Estimates, from a fitted model

Columns: ML-estimated highest Γ-point phonon frequency [cm⁻¹]; ML-estimated volume modulus [GPa]
NaPrS2: 245 44
ErRuO3: 635 190
Cu6Rb4Te5: 195 27
Nd3CrI3O6: 699 73
VKAs2S6: 475 19
Im-3 CeRu4I12: 225 25
ZrNa2Si4: 468 55
Zr2Ca5Sr3Ge3O18: 821 100
Bi0.08La1.92O3: 526 110
PdSe0.15Te1.85 (P-3m1, #164): 190 65
As2Se: 269 34
Li6SrSe4 (P63mc, #186): 379 38
Dy3HoBr12: 216 19
Ga3Y: 217 73
Ag0.35Sc0.5225Fe0.0275F2: 564 80
SbS2: 427 29
Se3Pt: 235 48
Co2Pr2O7: 668 150
Fm-3m Rb2AgBiCl6: 278 27
TlNbGe3O9 (P-6c2, #188): 982 66
Li4SiO4: 954 90
Rb2PdBr4: 241 12
InNdNa2P2O9: 1077 80
CuSiS3: 595 39
ZnK2SiO4: 941 66
Nd2Rb2Ge3O10: 842 79
Hg0.64Cd0.36Te: 156 41
Ga4ZnSr8N10: 680 90
Ti3SmC2: 600 130
MnCoO2: 498 160
CoKC2: 1665 40
BaZrS: 273 58